I222 Ag2BaSnSe4(010) on R-3c Al2O3(0001) by ML-r²SCAN+rVV10 with HSE06 band edges → conduction band offset (film relative to the substrate) -4.48 eV
R-3m KPrO2(0001) on P-3m1 CaMg2Sb2(0001) by ML-r²SCAN+rVV10 with HSE06 band edges (remark: 4f levels left out) → conduction band offset (film relative to the substrate) 4.18 eV